Values estimated by a neural network for known or invented materials

ML-r2SCAN run on Y10AlCu3Si6Ru (space group R3m, #160) finished: ħω_p = 1.93 eV
ML-r2SCAN run on lithium manganese carbide (Li15MnC8) (space group P3m1, #156) finished: shear modulus of elasticity = 31.3 GPa
ML-r2SCAN run on (12-1)-oriented AlHfO3F surface (space group Pc, #7) finished: specific surface energy = 1.37 J/m2
ML-r2SCAN+rVV10 run on Mn2Be2GeTe5 (space group R3m, #160) finished: hole effective mass = 0.49 m_e